Machine-learning estimates, not calculations

When cubic InAs (111)A grown on cubic ZnTe (111)A is calculated with estimated r²SCAN+rVV10, the work of separation is 1 J/m².

We ran estimated r²SCAN+rVV10 on Cmcm SnSe(010) on Fdd2 Sr3As4(110) and found that its work of separation is 0.6 J/m².

We ran estimated r²SCAN+rVV10 on rhombohedral CuAlO2 (11-20) grown on α-GaF3 (10-14) and found that its work of separation is 1.4 J/m².

We ran estimated r²SCAN+rVV10 on monoclinic Cu6Sn5 (110) grown on face-centered cubic Th (100) and found that its work of separation is 2.7 J/m².

We ran estimated r²SCAN+rVV10 on tetragonal NbRu (110) grown on orthorhombic SrSnO3 (010) (remark: this method failed a lab check: work of separation) and found that its work of separation is 3.3 J/m².

When orthorhombic LaScO3 (100) grown on tetragonal AlInP2 (112) [zincblende (110)] is calculated with estimated r²SCAN+rVV10, the work of separation is 1.7 J/m².

We ran estimated r²SCAN+rVV10 on P42/n Nb3Si(110) on Pca21 ZrO2(110) (remark: this method failed a lab check: work of separation) and found that its work of separation is 2.6 J/m².

We ran estimated r²SCAN+rVV10 on ε-Cu15Si4 (100) grown on body-centered cubic Mo (100) and found that its work of separation is 4.2 J/m².

When Fd-3m MgAl2O4(100) on Pnma CsPbBr3(010) is calculated with estimated r²SCAN+rVV10, the work of separation is 1.1 J/m².

When hexagonal NiAs (10-10) grown on monoclinic ScNbO4 (110) is calculated with estimated r²SCAN+rVV10 (remark: this method failed a lab check: work of separation), the work of separation is 0.6 J/m².

When tetragonal TiH2 (101) grown on rhombohedral Zr3O (11-23) is calculated with estimated r²SCAN+rVV10, the work of separation is 2.5 J/m².

When cubic ErAuSn (110) grown on orthorhombic AlTaO4 (010) is calculated with estimated r²SCAN+rVV10, the work of separation is 1.5 J/m².

We ran estimated r²SCAN+rVV10 on orthorhombic ScGe2 (021) grown on orthorhombic SrHfO3 (001) (remark: this method failed a lab check: work of separation) and found that its work of separation is 1.1 J/m².

We ran estimated r²SCAN+rVV10 on C2/m Gd3BiO3(20-1) on Fm-3m CaF2(111) and found that its work of separation is 1 J/m².

We ran estimated r²SCAN+rVV10 on orthorhombic ZrSi (001) grown on rhombohedral B13C2 (0001) and found that its work of separation is 3.2 J/m².

We ran estimated r²SCAN+rVV10 on hexagonal PdTe (10-10) grown on MAX-phase Zr2InN (0001) and found that its work of separation is 3.3 J/m².